# Neural-network predictions for materials that may not exist (not simulated directly)

ML-r²SCAN+U predicts that Mn2Au2O5 (space group R-3m) has a stiffness matrix element C12 of 97 GPa.

ML-r²SCAN predicts that La9Al2Zn2Cu (space group P3) has a stiffness matrix element C12 of 27 GPa.

ML-r²SCAN gives Rh2SnP (space group Pmmn) a stiffness matrix element C12 of 138 GPa.

ML-r²SCAN+rVV10 gives Tl(S2)F (space group P2_1) a stiffness matrix element C12 of 17 GPa.

ML-r²SCAN gives BaZnHgGe3S6 (space group C2/c) a stiffness matrix element C12 of 21 GPa.

ML-r²SCAN predicts that LaZrTiCo2 (space group I-4m2) has a stiffness matrix element C12 of 83 GPa.

ML-r²SCAN+rVV10 gives CaLa5Sb6 (space group C2/m) a stiffness matrix element C12 of 30 GPa.

ML-r²SCAN gives Ba2Ag3ZnIn4 (space group P-4m2) a stiffness matrix element C12 of 26 GPa.